These calculated values have been blurred a little, so none is exact

formula  symmetry  case  theory  (3+/2+) thermodynamic transition level above the valence band edge [eV]
monoclinic HfO2  P21/c  interstitial Cu  approximate hybrid DFT (HSE06)  0.42